Values estimated by a neural network for possibly hypothetical materials (not first-principles results)

Calculations on a-Si-Mg-Zr-B-O-N (cation ratio Si:Mg:Zr:B = 51:25:14:10, N/(N+O) = 0.45) with ML-DFT-r2SCAN (remark: a learned potential made the glass) yield a static dielectric constant of 9.9.
With ML-DFT-r2SCAN, we obtain for a-W–Nb–H (43 at.% W, 39 at.% Nb and 18 at.% H, 2.591 g/cc) (remark: a learned potential made the glass) a static dielectric constant of 17.3.
With ML-DFT-r2SCAN, we obtain for a-As–Te–Se–S (36 at.% As, 24 at.% Te, 19 at.% Se and 21 at.% S) (remark: a learned potential made the glass) a static dielectric constant of 14.8.
With ML-DFT-r2SCAN, we obtain for TaPO₅ (Ama2) a formation energy of -2.75 eV per atom.